Properties predicted by machine learning for possibly hypothetical materials (not simulated directly):

the cubic SrF2(111)/cubic ZnS(110) heterojunction was studied in ML-r²SCAN+rVV10 with HSE06 band edges, where its VBO (SrF2 − ZnS) equals -4.02 eV.